According to an ML model of the study of adsorption in HSE06 (starting from r2SCAN's structures), the (001) face of GeSnTeY (No. 63) has a HSE06 adsorption energy of N2 of 0.54 eV.
According to ML-RPBE, the (010) surface of Ti11Co4Ga9 (Cmmm) has an adsorption energy of OH calculated with the RPBE functional of -1.66 eV.
According to ML-RPBE, the (111) face of BrCu4I3PdPt3 (No. 216) has an adsorption energy of CO calculated with the RPBE functional of -1.16 eV.
At the ML-r2SCAN level, the (100) face of Au3Ge5P6 (No. 217) shows a r2SCAN-calculated adsorption energy E_ads for NH3 of -0.98 eV.
At the ML-RPBE level, the (010) face of Ir3Ni2 (No. 63) shows a sulfur adsorption energy calculated with the RPBE functional of -1.76 eV.
At the ML-BEEF-vdW, on RPBE's structures level, the (11-26) face of Al9C9LaY2 (No. 160) shows an OH adsorption energy (BEEF-vdW) of -1.84 eV.
According to ML-r2SCAN, the (0001) surface of Ti2PdC (P63/mmc) has a r2SCAN-calculated adsorption energy E_ads for H2O of -1.23 eV.
According to ML-RPBE, the (010) face of ferroelectric sodium nitrite has an oxygen adsorption energy calculated with the RPBE functional of 2.96 eV.
At the ML-r2SCAN level, the (001) face of Al27Pt9Si4 (No. 12) shows a r²SCAN adsorption energy of O of -1.40 eV.
According to ML-r2SCAN, the (1-10) face of B8Ho2Sn6Sr3 (No. 1) has a r²SCAN adsorption energy of H of -0.67 eV.
At the ML model of the study of adsorption in HSE06+D4 (starting from r2SCAN's structures) level, the (100) face of Gd2LuZr (No. 139) shows a ΔE_ads of H (HSE06-D4) of -1.17 eV.
At the ML-RPBE level, the (10-10) surface of Zr5Pb3Sn (P63/mcm) shows an adsorption energy of CO calculated with the RPBE functional of -2.15 eV.
According to ML-r2SCAN, the (411) surface of Zr4SnIn3 (I4/mcm) has a r²SCAN adsorption energy of F of -2.77 eV.
According to an ML model of the study of adsorption in HSE06 (starting from r2SCAN's structures), the (111) surface of ZnAl2 (Fm-3m) has a HSE06 adsorption energy of CO of -0.43 eV.
According to ML-r2SCAN, the (010) face of Hg3Nd6Pt2Rh4 (No. 64) has a r2SCAN-calculated adsorption energy E_ads for H2O of -0.69 eV.
According to ML-RPBE, the (100) face of O4TiZr3 (No. 221) has a chlorine adsorption energy calculated with the RPBE functional of -2.29 eV.